ML estimates for possibly hypothetical materials (not first-principles results):

When an isolated Ag solute atom in Rh is calculated with ML-r2SCAN, the dissolution energy from the elemental solute is 1.13 eV.
When an isolated Ga solute atom in Au is calculated with ML-r2SCAN, the dissolution energy from the elemental solute is -0.22 eV.
When an isolated Al solute atom in Te (P6<sub>3</sub>/mmc) is calculated with ML-r2SCAN, the dissolution energy from the elemental solute is -0.71 eV.
When an isolated P solute atom in Cr (I-43m) is calculated with ML-r2SCAN, the dissolution energy from the elemental solute is -0.54 eV.
We ran ML-r2SCAN on an isolated Ti solute atom in Sn (I4<sub>1</sub>/amd) and found that its dissolution energy from the elemental solute is 0.63 eV.
We ran ML-r2SCAN on an isolated Mg solute atom in Pd and found that its dissolution energy from the elemental solute is -2.21 eV.
When an isolated Sb solute atom in W (Pm-3n) is calculated with ML-r2SCAN, the dissolution energy from the elemental solute is 1.92 eV.